Formula, Symmetry, Case, Method, Remark, Result
Ti2AlN on GaN(10-10), -, -, ML-DFT-r2SCAN, -, interfacial energy γ -1.51 J/m²
Ca₂SO₄, Fd3̄m, -, "ML-HSE06 with spin-orbit coupling where it matters, over all directions", -, electron band mass 0.98 mₑ
In₀.₁₂₅Ga₀.₈₇₅As₀.₁₂₅Sb₀.₈₇₅/In₀.₀₆₂₅Al₀.₉₃₇₅Sb heterostructure on a (001) InAs₀.₅Sb₀.₅ substrate, -, -, ML-HSE06 + SOC, this method failed a lab check, E_v(first layer) - E_v(second layer) 0.45 eV
GaCu₂ZnS₄, I4̄, -, ML-DFT-HSE06, -, predicted E_g 0.00 eV
Al(001) in contact with TeO₂(100), -, -, ML-r2SCAN+rVV10, this method failed a lab check, work of interfacial separation per unit area 3.36 J/m²
NbAs₂(201̄) [C2/m]/Ca₃Ti₂O₇(110) [Cmc2₁] Schottky contact, -, -, ML-r2SCAN+rVV10 with HSE06 band edges, this method failed a lab check, Φ_Bn 0.49 eV
stack of two CoC₂N₂S₂ monolayers, -, -, ML-r2SCAN+rVV10, this method failed a lab check, separation work 0.219 J/m²
ZnLi₂S₂, Fmmm, -, ML-r2SCAN+rVV10, -, electron band mass 0.37 mₑ
Nb₂BiO₇, P1, at 300 K, ML-r2SCAN+rVV10, -, lattice thermal conductivity κ_pure of isotopically pure material 2.84 W/mK
Mn₃NbO₈, Cm, -, ML-r2SCAN+U, -, electron band mass 3.2 mₑ
PbTiO₃/Y₀.₅Bi₀.₅Al₀.₂₅Lu₀.₇₅O₃ heterostructure on a (001) Ca₀.₅Pb₀.₅TiO₃ substrate, -, -, an ML model of a dielectric-dependent hybrid + SOC, this method failed a lab check, E_c(second layer) - E_c(first layer) 1.84 eV
Tl(101̄0)/single-layer WSSe (Se side down) contact, -, -, ML-r2SCAN+rVV10 with HSE06 band edges, this method failed a lab check, Φ_Bn 0.59 eV
NaTa12B6C9, P2/m, -, ML-DFT-r2SCAN, -, Drude plasma frequency 3.35 eV
La2RhSn4, Amm2, -, ML-DFT-r2SCAN, -, Drude plasma frequency 3.41 eV
Ti2Cu3 on CdTe(001), -, -, ML-DFT-r2SCAN, -, interfacial energy γ 0.23 J/m²
MgNi3B2, P6/mmm, -, ML-DFT-r2SCAN, -, B_0 198 GPa
monolayer PdS2 on TiSe2, -, -, ML-r2SCAN+rVV10 with HSE06 band edges, this method failed a lab check, Φ_Bn 1.34 eV
VIr₃/6H-SiC(0001̄), -, -, ML-DFT-r2SCAN, -, interfacial energy γ 1.21 J/m²
"Cu₃Mo electrode on a-Al₂O₃, interfacial oxygen 7 nm⁻²", -, -, ML-DFT-r2SCAN, a learned potential made the glass, work of separation with slabs frozen at the interface geometry 2.30 J/m²
CuZn(110) in contact with SnO₂(110), -, -, ML-r2SCAN+rVV10 with HSE06 band edges, -, Φ_Bn -0.21 eV
Al₇GaN₈, Cm, Mg incorporated on the Ga sublattice, ML-DFT-HSE06, further charges may be stable, (+1/0) CTL above the VBM 0.09 eV
Si₀.₉₆₈₇₅Ge₀.₀₃₁₂₅/Si₀.₁₈₇₅Ge₀.₇₁₈₇₅Sn₀.₀₉₃₇₅ heterostructure on a (001) Ge substrate, -, -, ML-HSE06 + SOC, this method failed a lab check, E_c(second layer) - E_c(first layer) 0.78 eV
GaAs₀.₅P₀.₅/GaAs₀.₁₈₇₅P₀.₈₁₂₅ heterostructure on a (001) GaAs substrate, -, -, ML-HSE06 + SOC, this method failed a lab check, E_v(first layer) - E_v(second layer) 0.07 eV
SiO₂ (silicon dioxide), P3₂21, Al incorporated on the Si sublattice, ML-DD-RSH-CAM, further charges may be stable, acceptor ionization energy (0/−1) 3.56 eV
BaPd2Zn, R-3m, (0001) surface, ML-DFT-r2SCAN, -, work function φ 1.73 eV
FeBa₂Ge₂OS₆, P4̄2₁m, "(2 0 1) face, from the bulk band edges", ML-DFT-HSE06, -, VBM depth below vacuum 5.82 eV
InNbBeMn₃As₄P₂, C2, -, ML-r2SCAN+rVV10, -, formation energy per atom -0.36 eV per atom
CuAu(101) in contact with BaO-ended BaZrO₃(001), -, -, ML-r2SCAN+rVV10 with HSE06 band edges, -, Φ_Bn 2.30 eV
VAg9Sc2, P4/mmm, -, ML-DFT-r2SCAN, -, B_0 100 GPa
CuNbO₃(110) [C2/m] deposited on CaZn₂P₂(101̄1) [P3̄m1], -, -, ML-r2SCAN+rVV10 with HSE06 band edges, -, E_v(film) - E_v(substrate) -1.82 eV
BeCa₄Se₅, I4̄m2, (1 1 6) face, ML-DFT-r2SCAN, -, surface formation energy 0.42 J/m²
B13H12HgTe8, P-1, -, ML-r2SCAN+rVV10, -, effective mass of a hole (m*_h) 1.68 mₑ